Within ML-r2SCAN, hexagonal TiTlNb in #189 is found to have a worst-axis ρ0λ of 37 ×10⁻¹⁶ Ω m².
orthorhombic Y3P2Pt5Rh8W2 in #47 was studied in ML-r2SCAN, where its worst-axis ρ0λ equals 36 ×10⁻¹⁶ Ω m².
orthorhombic La3Rh4Zn4 in #71 was studied in ML-r2SCAN, where its worst-axis ρ0λ equals 31 ×10⁻¹⁶ Ω m².
Within ML-r2SCAN, rhombohedral Ir3Se8 in #148 is found to have a worst-axis ρ0λ of 97 ×10⁻¹⁶ Ω m².
ThIn2 in P63/mmc was studied in ML-r2SCAN, where its worst-axis ρ0λ equals 94 ×10⁻¹⁶ Ω m².
tetragonal Ca2Ni4InFe3 in #115 was studied in ML-r2SCAN, where its worst-axis ρ0λ equals 22 ×10⁻¹⁶ Ω m².
monoclinic Bi5MnTe5 in #12 was studied in ML-r²SCAN+rVV10, where its worst-axis ρ0λ equals 76 ×10⁻¹⁶ Ω m².
tetragonal HfSbTe in #129 was studied in ML-r2SCAN, where its worst-axis ρ0λ equals 120 ×10⁻¹⁶ Ω m².
Within ML-r2SCAN, monoclinic Ir2ZrP in #11 is found to have a worst-axis ρ0λ of 30 ×10⁻¹⁶ Ω m².
Lu2GaSi3Ni2Pt2 in I-4m2 was studied in ML-r2SCAN, where its worst-axis ρ0λ equals 19 ×10⁻¹⁶ Ω m².
monoclinic Ba2La7Ca2 in #12 was studied in ML-r2SCAN, where its worst-axis ρ0λ equals 51 ×10⁻¹⁶ Ω m².
Within ML-r2SCAN, hexagonal Sr2RhAgIn2 in #187 is found to have a worst-axis ρ0λ of 27 ×10⁻¹⁶ Ω m².
Ba4In3Ge in Pmm2 was studied in ML-r2SCAN, where its worst-axis ρ0λ equals 286 ×10⁻¹⁶ Ω m².
FeCoAs2 in P-3m1 was studied in ML-r2SCAN, where its worst-axis ρ0λ equals 24 ×10⁻¹⁶ Ω m².
Within ML-r2SCAN, tetragonal Ni2AuAl3 in #123 is found to have a worst-axis ρ0λ of 11 ×10⁻¹⁶ Ω m².
tetragonal MgSc3H2 in #123 was studied in ML-r2SCAN, where its worst-axis ρ0λ equals 27 ×10⁻¹⁶ Ω m².
orthorhombic TaMo3Se2S6 in #25 was studied in ML-r²SCAN+rVV10, where its worst-axis ρ0λ equals 314 ×10⁻¹⁶ Ω m².
Within ML-r²SCAN+rVV10, rhombohedral SbAsP2 in #160 is found to have a worst-axis ρ0λ of 80 ×10⁻¹⁶ Ω m².
Within ML-r2SCAN, NiIrZn4Si2 in P4/mnc is found to have a worst-axis ρ0λ of 54 ×10⁻¹⁶ Ω m².
Within ML-r2SCAN, tetragonal Fe4Co5Zn in #123 is found to have a worst-axis ρ0λ of 17 ×10⁻¹⁶ Ω m².
monoclinic Pt5Pd3 in #12 was studied in ML-r2SCAN, where its worst-axis ρ0λ equals 7 ×10⁻¹⁶ Ω m².
monoclinic Pd8Si2Bi in #12 was studied in ML-r2SCAN, where its worst-axis ρ0λ equals 18 ×10⁻¹⁶ Ω m².
orthorhombic Zr2CuPt in #38 was studied in ML-r2SCAN, where its worst-axis ρ0λ equals 19 ×10⁻¹⁶ Ω m².
ZrP7 in P212121 was studied in ML-r2SCAN, where its worst-axis ρ0λ equals 100 ×10⁻¹⁶ Ω m².
orthorhombic PSb3Au2 in #65 was studied in ML-r2SCAN, where its worst-axis ρ0λ equals 17 ×10⁻¹⁶ Ω m².
tetragonal Ta3Al3Sb8Ir6Rh in #139 was studied in ML-r²SCAN+rVV10, where its worst-axis ρ0λ equals 70 ×10⁻¹⁶ Ω m².
monoclinic MnGa4In in #12 was studied in ML-r2SCAN, where its worst-axis ρ0λ equals 24 ×10⁻¹⁶ Ω m².
tetragonal Hf9InSn2 in #123 was studied in ML-r2SCAN, where its worst-axis ρ0λ equals 21 ×10⁻¹⁶ Ω m².
Within ML-r2SCAN, orthorhombic ZrTa3Zn4Pd8 in #65 is found to have a worst-axis ρ0λ of 19 ×10⁻¹⁶ Ω m².
tetragonal CoMo2Ir2RuO12 in #123 was studied in ML-r²SCAN+U, where its worst-axis ρ0λ equals 92 ×10⁻¹⁶ Ω m².
Within ML-r2SCAN, orthorhombic NiPtGe2 in #31 is found to have a worst-axis ρ0λ of 20 ×10⁻¹⁶ Ω m².
Within ML-r2SCAN, tetragonal Pt9Bi2Sn in #123 is found to have a worst-axis ρ0λ of 29 ×10⁻¹⁶ Ω m².